# Properties predicted by machine learning

Interstitial Pd (Pdᵢ) diffusion in palladium monosilicide (PdSi) in P2₁3 (path: the easiest) was studied in ML-r2SCAN on a learned potential's paths, where its migration barrier equals 0.43 eV.